This document contains no calculations or measurements, only machine-learned estimates of what each named method would give. Some random noise has been added.

Within surrogate r2SCAN, the segregation energy per dopant atom for the Zn_Si substitutional defect at the buried interface of ScIr-covered Si(111) (remark: an idealized interface) comes to -1.6 eV.
Within the surrogate r2SCAN approximation, the segregation energy (negative when the best interface site is more stable than a site inside the semiconductor) for one Zr atom in an interstitial position located at the Si(001)/amorphous Sn0.6Zn0.4O1.6 boundary (remark: an idealized interface; a learned potential made the glass) takes the value -3.7 eV.
Checked the surrogate HSE06 defect-pair binding energy for a pair of adjacent defects in wurtzite AlN comprising interstitial Co and the H_N substitutional defect (remark: all defects neutral) and got 4.3 eV.
Surrogate HSE06 | an extra Au atom between lattice sites trapped by a vacancy decorated with one Al on adjacent substitutional sites in germanium (remark: all defects neutral) | interstitial trapping energy | about 4.4 eV
With the surrogate HSE06 functional, the binding energy (neutral pair relative to its separate neutral parts, positive if bound) for the first-neighbour pair formed by a single O adatom and Nb substituting for Mo in monolayer MoSe2 works out to about 1.65 eV.
Method: surrogate HSE06; property: defect-pair binding energy (all species neutral, positive for attraction); structure: the Bi_O substitutional defect with the Zr interstitial as its nearest neighbour in bixbyite Y2O3; value: 3.7 eV.
The association energy (energy released on pairing, with all species neutral) for one Ni atom in place of a host Zr atom paired with Si on the O sublattice at nearest-neighbour distance in ZrO2, according to surrogate HSE06, is 5.1 eV.
This section concerns B on the Hf sublattice and a vacancy on the Hf sublattice side by side in monoclinic HfO2, whose pair dissociation energy (energy needed to split the neutral pair into isolated neutral defects) in surrogate HSE06 is -0.44 eV.
This section concerns Ag(001) in contact with GeO2(100) (rutile structure) across an interface containing H at 2/3 monolayer coverage (remark: this method failed a lab check: a work of adhesion's change between two substrates), whose relaxed film-substrate work of separation in surrogate r2SCAN+rVV10 is 0.4 J/m².
